Estimates for ideal, clean interfaces

Q: What does estimated r2SCAN+rVV10 give for face-centered cubic Au(111) on a monoclinic Ni3Sn4(001) substrate?
A: The work per unit area to separate the interface into two free surfaces is 2.1 J/m^2.

Task: estimate the estimated r2SCAN+rVV10 result for P63/mmc Ti2AlN(10-10) on P63/mmc Hf2S(10-10).
Answer: work per unit area to separate the interface into two free surfaces 1.48 J/m^2

Task: estimate the estimated r2SCAN+rVV10 result for tetragonal Ti4O5(001) on a hexagonal Mg(0001) substrate.
Answer: work per unit area to separate the interface into two free surfaces 1.04 J/m^2

Task: estimate the estimated r2SCAN+rVV10 result for hexagonal Zr5Al3C(10-11) on a cubic Ir(100) substrate.
Answer: work per unit area to separate the interface into two free surfaces 5.64 J/m^2

Task: estimate the estimated r2SCAN+rVV10 result for hexagonal LaCu2(10-10) on an α-Co2Si(101) substrate.
Answer: work per unit area to separate the interface into two free surfaces 3.72 J/m^2

Task: estimate the estimated r2SCAN+rVV10 result for cubic Mo3Si(110) on a tetragonal MoSi2(001) substrate.
Answer: work per unit area to separate the interface into two free surfaces 4.74 J/m^2

Q: What does estimated r2SCAN+rVV10 give for fcc Cu(100) on a monoclinic ZrSe3(101) substrate (remark: this method failed a lab check: work of separation)?
A: The work per unit area to separate the interface into two free surfaces is 1.43 J/m^2.

Q: What does estimated r2SCAN+rVV10 give for baddeleyite-type HfO2(−111) with a Na(110) overlayer (remark: this method failed a lab check: a work of adhesion's change between two substrates)?
A: The reversible work per unit area to separate the interface into two free surfaces is 0.62 J/m^2.

Task: estimate the estimated r2SCAN+rVV10 result for Cmcm SrSn(010) on P-6m2 TaN(10-11).
Answer: work per unit area to separate the interface into two free surfaces 1.57 J/m^2

Q: What does estimated r2SCAN+rVV10 give for β-silicon nitride-type Si3N4(10−10) with an Au(111) overlayer (remark: this method failed its lab check)?
A: The reversible work per unit area to separate the interface into two free surfaces is 1.37 J/m^2.

Task: estimate the estimated r2SCAN+rVV10 result for Cmcm TiSi2(010) on Pna21 ZnSiN2(010) (remark: this method failed a lab check: work of separation).
Answer: work per unit area to separate the interface into two free surfaces 3.2 J/m^2

Task: estimate the estimated r2SCAN+rVV10 result for cubic LaPt2(110) on a cubic perovskite KTaO3(110) substrate (remark: this method failed a lab check: work of separation).
Answer: work per unit area to separate the interface into two free surfaces 1.63 J/m^2

Task: estimate the estimated r2SCAN+rVV10 result for TaN(10-11) [P-62m] on an orthorhombic Bi2TeO6(010) substrate (remark: this method failed a lab check: work of separation).
Answer: work per unit area to separate the interface into two free surfaces 3.75 J/m^2

Q: What does estimated r2SCAN+rVV10 give for body-centered cubic Li(110) on a hexagonal MgB2(10-10) substrate?
A: The work per unit area to separate the interface into two free surfaces is 2.88 J/m^2.

Task: estimate the estimated r2SCAN+rVV10 result for rhombohedral CsICl2(01-12) on an orthorhombic perovskite YScO3(110) substrate.
Answer: work per unit area to separate the interface into two free surfaces 0.46 J/m^2

Q: What does estimated r2SCAN+rVV10 give for trigonal La2O2S(01-11) on an orthorhombic AgCuS(010) substrate?
A: The work per unit area to separate the interface into two free surfaces is 0.76 J/m^2.

Q: What does estimated r2SCAN+rVV10 give for P4/mmm CuAu(101) on P3121 IrGe4(10-11)?
A: The work per unit area to separate the interface into two free surfaces is 1.97 J/m^2.

Q: What does estimated r2SCAN+rVV10 give for Mo-terminated Mo3Si(001) with a Na(110) overlayer (remark: this method has passed no lab check, and failed one on pairs that react)?
A: The reversible work per unit area to separate the interface into two free surfaces is 1.34 J/m^2.

Task: estimate the estimated r2SCAN+rVV10 result for hexagonal MoP(0001) on a cubic K2PdCl6(111) substrate (remark: this method failed a lab check: work of separation).
Answer: work per unit area to separate the interface into two free surfaces 2.35 J/m^2

Q: What does estimated r2SCAN+rVV10 give for Pt3Sn(111) on V-ended V3Si(111) (A15 structure) (remark: this method has passed no lab check, and failed one on pairs that react)?
A: The reversible work per unit area to separate the interface into two free surfaces is 4.24 J/m^2.

Q: What does estimated r2SCAN+rVV10 give for orthorhombic Zr2Se(100) on a monoclinic ZrS3(001) substrate (remark: this method failed a lab check: work of separation)?
A: The work per unit area to separate the interface into two free surfaces is 1.12 J/m^2.

Task: estimate the estimated r2SCAN+rVV10 result for MgGa2O4(001) with an Ag(001) overlayer (remark: this method failed a lab check: a work of adhesion's change between two substrates).
Answer: reversible work per unit area to separate the interface into two free surfaces 0.82 J/m^2

Task: estimate the estimated r2SCAN+rVV10 result for orthorhombic Ru5Si3(110) on a cubic Mg2Sn(110) substrate (remark: this method failed a lab check: work of separation).
Answer: work per unit area to separate the interface into two free surfaces 2.66 J/m^2

Task: estimate the estimated r2SCAN+rVV10 result for P6/mmm HfB2(0001) on I4/mmm TiAl3(001).
Answer: work per unit area to separate the interface into two free surfaces 5.26 J/m^2

Q: What does estimated r2SCAN+rVV10 give for trigonal HfTe2(0001) on a cubic SiGe(110) substrate (remark: this method failed a lab check: work of separation)?
A: The work per unit area to separate the interface into two free surfaces is 0.32 J/m^2.

Q: What does estimated r2SCAN+rVV10 give for orthorhombic Zr3AlN(010) on a cubic MgPd(100) substrate?
A: The work per unit area to separate the interface into two free surfaces is 4.22 J/m^2.

Q: What does estimated r2SCAN+rVV10 give for tetragonal CoGa3(111) on a cubic FeNi3(111) substrate?
A: The work per unit area to separate the interface into two free surfaces is 3.25 J/m^2.

Task: estimate the estimated r2SCAN+rVV10 result for I41/amd Sn(110) on R3c LiNbO3(11-20) (remark: this method failed a lab check: work of separation).
Answer: work per unit area to separate the interface into two free surfaces 0.45 J/m^2

Task: estimate the estimated r2SCAN+rVV10 result for α-Tl(10-11) on a body-centered cubic W(110) substrate.
Answer: work per unit area to separate the interface into two free surfaces 2.29 J/m^2

Task: estimate the estimated r2SCAN+rVV10 result for Ti-terminated Ti5Si3(10−11) with a La(111) overlayer (remark: this method has passed no lab check, and failed one on pairs that react).
Answer: reversible work per unit area to separate the interface into two free surfaces 2.6 J/m^2

Task: estimate the estimated r2SCAN+rVV10 result for orthorhombic ZrTe5(010) on a rhombohedral KSmS2(0001) substrate (remark: this method failed a lab check: work of separation).
Answer: work per unit area to separate the interface into two free surfaces 0.27 J/m^2

Task: estimate the estimated r2SCAN+rVV10 result for tetragonal RbAlF4(001) on a monoclinic InTaO4(010) substrate.
Answer: work per unit area to separate the interface into two free surfaces 0.24 J/m^2